| compound | symmetry | case | method | remark | result |
|---|---|---|---|---|---|
| NiSrO2 | Cmcm | Sr diffusion via vacancies, ion charge: 2, path: the easiest | ML-r2SCAN+U on a learned potential's paths | - | barrier height for migration 1.49 eV |
| CuAl on GaSb(110) | - | - | ML-r2SCAN | - | specific interfacial energy 0.99 J/m^2 |
| YZn on AlSb(001) | - | - | ML-r2SCAN | - | specific interfacial energy -0.51 J/m^2 |
| SiGe(001)–YCu5 interface | - | - | ML-r2SCAN with HSE06 band edges | this method failed a lab check | n-type SBH 0.38 eV |
| monolayer PdSe2 on a ZrTe2 electrode | - | - | ML-r2SCAN+rVV10 with HSE06 band edges | this method failed a lab check | n-type SBH 1.29 eV |
| monolayer ZrSe2 on a Pt3Sn(111) electrode | - | - | ML-r2SCAN+rVV10 with HSE06 band edges | this method failed a lab check | n-type SBH 0.33 eV |
| Ga5Ni2La | Immm | - | ML-r2SCAN | - | shear modulus of elasticity 56 GPa |
| As13Ge11S35Sb21Te20 glass | - | - | ML-r2SCAN+D3 | a learned potential made the glass | ΔE_f -0.10 eV per atom |
| NiPd2F5 | Cmcm | (001) slab | ML-r2SCAN | - | E_vac − E_F 6.11 eV |
| SnRuSi2As5 | P-1 | - | ML-r2SCAN+rVV10 | - | predicted energy band gap 0.00 eV |
| Ga4PdRu2 | I4/mmm | - | ML-r2SCAN | - | bare plasma frequency ω_pl 4.38 eV |
| SnNi6ZrSb6 | R-3m | - | ML-r2SCAN | without LO-TO splitting | top zone-centre optical mode 247 cm⁻¹ |